Task: estimate the ML-r2SCAN with HSE06's shift result for a-La$_{0.8}$Zr$_{0.14}$Si$_{0.06}$O$_{0.64}$N$_{0.64}$ (remark: a learned potential made the glass; this method failed a lab check).
Answer: predicted optical band gap (Tauc) 2.82 eV

Task: estimate the ML-r²SCAN result for WLi$_4$O$_5$ (space group No. 79).
Answer: mean κ$_{lat}$ at 300 K with no phonon–isotope scattering (r2SCAN phonon BTE) 3.7 W/m·K

Q: What does ML-r²SCAN give for ZrZnAg4Al10 (space group P4/mmm)?
A: The electrical resistivity at 300 K is 12.3 μΩ-cm.

Task: estimate the ML-r²SCAN result for BeMnCaP$_2$ (space group No. 14).
Answer: ΔH$_f$ -0.91 eV/atom

Task: estimate the ML-r²SCAN result for Sn$_7$Ag$_{24}$Rh (space group No. 44).
Answer: bulk modulus K 97 GPa

Q: What does ML-r2SCAN with HSE06 band edges give for TiAl$_3$ on β-Ga$_2$O$_3$(001) (remark: this method failed a lab check)?
A: The electron barrier height is -0.11 eV.

Q: What does ML-r2SCAN+rVV10 give for Y2Si3O3N4 (space group P21)?
A: The predicted energy band gap is 3.79 eV.

Q: What does ML-HSE06 + SOC give for In0.1875Al0.6875Ga0.125N/Mg0.125Cd0.125Zn0.75O on ZnO(10−10) (remark: this method failed a lab check)?
A: The conduction band lineup (Mg$_{0.125}$Cd$_{0.125}$Zn$_{0.75}$O measured from In$_{0.1875}$Al$_{0.6875}$Ga$_{0.125}$N) is -0.66 eV.

Task: estimate the ML-r2SCAN+U result for CrAgO$_2$F$_2$ (space group No. 11) (remark: without LO-TO splitting).
Answer: highest Γ-point phonon frequency 821 1/cm

Q: What does ML-r2SCAN+rVV10 give for SnO$_2$(100) [P4$_2$/mnm] covered by Sr$_4$P$_2$O(101) [I4/mmm] (remark: this method failed a lab check)?
A: The ideal work of separation (W$_{sep}$) is 1.48 J/m².

Q: What does ML-r²SCAN give for Au$_4$Mn$_4$Pr$_3$ (space group No. 71) (remark: 4f levels left out)?
A: The predicted energy band gap is 0.00 eV.

Task: estimate the ML-r²SCAN result for Cu at infinite dilution in face-centered cubic Au.
Answer: dissolution energy from the elemental solute 0.02 eV

Q: What does ML-RPBE give for FeAl$_7$Nb$_7$Mn$_9$ (001) (space group No. 71)?
A: The hydrogen adsorption energy calculated with the RPBE functional is -0.59 eV.

Task: estimate the ML-r2SCAN+rVV10 result for a-Y$_{0.52}$B$_{0.48}$O$_{0.6}$N$_{0.6}$ (remark: a learned potential made the glass).
Answer: Young's modulus 101 GPa

Q: What does ML-r2SCAN with HSE06 band edges give for VIr on Ga2AsSb(110) (remark: this method failed a lab check)?
A: The electron barrier height is 0.11 eV.

Task: estimate the ML-HSE result for AlGa$_2$PO$_6$ (space group No. 10).
Answer: optical permittivity ε$_{opt}$ 3.12

Task: estimate the ML-r²SCAN result for ZnKSb (001) (space group No. 129).
Answer: valence band maximum below the vacuum level 1.76 eV

Q: What does ML-r²SCAN give for Vac$_{\mathrm{Ni}}$ (q = 0) in LiNi$_2$Sb (space group No. 194) (Ni-rich limit)?
A: The formation energy is 0.08 eV.

Task: estimate the ML-r2SCAN+rVV10 result for a-Ge$_{10}$Se$_{18}$S$_{72}$ (remark: a learned potential made the glass).
Answer: density ρ 2.62 g cm⁻³

Q: What does ML-r²SCAN give for La3MgNbFe2Pd2Rh (space group P3m1)?
A: The bulk modulus K is 80 GPa.

Task: estimate the ML-r²SCAN result for Sc2WN4 (space group Cmcm).
Answer: ΔH$_f$ -1.39 eV/atom

Task: estimate the ML-r2SCAN+rVV10 result for amorphous Si73Ge15B12 oxide (remark: a learned potential made the glass).
Answer: per-atom formation energy -2.73 eV/atom

Q: What does ML-r2SCAN with HSE06 band edges give for Al$_{\mathrm{i}}$ in AlGa$_2$N$_3$ (space group No. 119) (growth conditions most conducive to defect formation) (remark: further charges may be stable)?
A: The defect formation energy E^f for a mid-gap Fermi level is 5.59 eV.

Q: What does ML-r2SCAN+rVV10 with HSE06 band edges give for Nb(100) [Im$\bar{3}$m] on As$_2$O$_5$(101) [P2$_1$2$_1$2$_1$] (remark: this method failed a lab check)?
A: The electron barrier height is 0.24 eV.

Task: estimate the ML-r2SCAN with hybrid band edges result for Ti$_{0.7}$Ta$_{0.3}$O$_{2.15}$/Si$_3$Ge (remark: a learned potential made the glass; this method failed a lab check).
Answer: electron tunneling barrier 0.43 eV

Task: estimate the ML-r2SCAN+rVV10 result for Mg$_3$Ba$_2$Rb$_4$As$_2$I$_2$Br$_6$ (space group No. 166).
Answer: CBM effective mass 0.41 m0

Task: estimate the ML-r²SCAN result for Zn$_3$NiLa$_4$ (space group No. 123).
Answer: ΔH$_f$ -0.28 eV/atom

Q: What does ML-DD-RSH-CAM with spin-orbit coupling give for RaMgTe$_2$O$_6$ (space group No. 14)?
A: The predicted energy band gap is 5.88 eV.

Q: What does ML-r2SCAN on a learned potential's paths give for Cd vacancy (Vac$_{\mathrm{Cd}}$) diffusion in Cd$_2$Ge$_2$AsP$_3$ (space group No. 5) (ion charge: 2, path: the easiest)?
A: The E$_m$ is 0.91 eV.

Task: estimate the ML-HSE result for Vac$_{\mathrm{Zn}}$ in Zn$_2$Ba$_3$O$_5$ (space group No. 60) (remark: further charges may be stable).
Answer: acceptor ionization energy (0/−) 0.82 eV

Q: What does ML-r2SCAN+rVV10 with HSE06 band edges give for the In$_4$Te$_3$(010) [Pnnm]/CdS(10$\bar{1}$0) [P6$_3$mc] interface?
A: The valence band lineup (In$_4$Te$_3$ measured from CdS) is 1.77 eV.

Q: What does ML-r²SCAN give for Tc$_2$NbGe (102) (space group No. 131)?
A: The E$_{vac}$ − E$_F$ is 4.24 eV.